Estimates from a network trained on simulations for real and hypothetical materials

## Ag host with Mn solute at T = 600 K
ML-DFT (r2SCAN) results
grain boundary segregation free energy: -0.01 eV

## Cl in Ti at 700 K
ML-DFT (r2SCAN) results
grain boundary segregation free energy: -0.37 eV